| Compound | Symmetry | Case | Method | Remark | Result |
|---|---|---|---|---|---|
| glassy Hf–Ge–O (29.3 at.% Hf, 4 at.% Ge and 66.7 at.% O) | - | - | ML-r2SCAN+rVV10 | a learned potential made the glass | material density 8.9 g/cm3 |
| LaY4Te6 | Cmcm | - | ML-r2SCAN+rVV10 | - | predicted band gap 0.0 eV |
| SnSb(PO4)3 | Ccc2 | - | ML-r²SCAN | - | m_e* 0.6 mₑ |
| In7HfO12 | R-3 | (11-20) face | ML-r²SCAN | - | ΔE_ads(NH3) at the r²SCAN level -1.1 eV |